Estimated by a model fitted to DFT

ML-predicted r2SCAN+rVV10 predicts that Pmmn TaNi3(010) on Im-3m Ta(111) has an ideal work of separation of 5.8 J/m². ML-predicted r2SCAN+rVV10 gives D019 Ti3Al(0001)/cubic FeCo(110) an ideal work of separation of 4.9 J/m². ML-predicted r2SCAN+rVV10 gives tetragonal PdS(001)/trigonal CaMg2N2(0001) an ideal work of separation of 1.4 J/m². ML-predicted r2SCAN+rVV10 predicts that cubic Fe4N(100)/cubic ScAuSn(110) (remark: this method failed a lab check: work of separation) has an ideal work of separation of 3 J/m². ML-predicted r2SCAN+rVV10 predicts that zinc-blende BN(110)/cubic FeSi(110) has an ideal work of separation of 1.7 J/m². ML-predicted r2SCAN+rVV10 gives trigonal Ag2F(10-10)/hexagonal NiSb(10-11) an ideal work of separation of 1.6 J/m². ML-predicted r2SCAN+rVV10 gives tetragonal Ni3P(110)/cubic HfPdSn(100) (remark: this method failed a lab check: work of separation) an ideal work of separation of 2.5 J/m². ML-predicted r2SCAN+rVV10 gives cubic ScB12(111)/hexagonal Tm(10-10) an ideal work of separation of 4.8 J/m². ML-predicted r2SCAN+rVV10 predicts that palmierite-type Sr3V2O8(0001)/orthorhombic GdScO3(110) has an ideal work of separation of 1.4 J/m². ML-predicted r2SCAN+rVV10 gives Fm-3m HfN(100) on I4/mcm Mo2B(101) an ideal work of separation of 3.5 J/m². ML-predicted r2SCAN+rVV10 predicts that orthorhombic CaTi2O4(001)/body-centered cubic Mo(110) has an ideal work of separation of 2.4 J/m². ML-predicted r2SCAN+rVV10 gives cubic ScSe(100)/orthorhombic Bi2TeO5(100) (remark: this method failed a lab check: work of separation) an ideal work of separation of 1 J/m². ML-predicted r2SCAN+rVV10 gives P213 ZrOS(110) on Fm-3m HgF2(110) an ideal work of separation of 2.1 J/m². ML-predicted r2SCAN+rVV10 predicts that orthorhombic CoGe2(110)/orthorhombic InGaN2(100) [wurtzite (11-20)] (remark: this method failed a lab check: work of separation) has an ideal work of separation of 2.4 J/m². ML-predicted r2SCAN+rVV10 gives Pm-3n V3Si(100) on Pm-3m ZrRu(100) an ideal work of separation of 5.5 J/m². ML-predicted r2SCAN+rVV10 gives P6222 NbSi2(10-10) on P6/mmm ScB2(10-11) an ideal work of separation of 2.8 J/m².